# Machine-learning estimates for materials that may not exist

ML-r2SCAN run on Ba2Na3LiPbO6 (R-3) finished: hole Frohlich coupling = 6.8
ML-r2SCAN run on ordered Mg0.5Cd0.5S (R3m) finished: hole Frohlich coupling = 1.61
ML-r²SCAN+rVV10 and r²SCAN run on LaAl2Sb3 (Cc) finished: hole Frohlich coupling = 0.33
ML-r²SCAN+rVV10 and r²SCAN run on AgBeInS3 (Cm) finished: hole Frohlich coupling = 1.18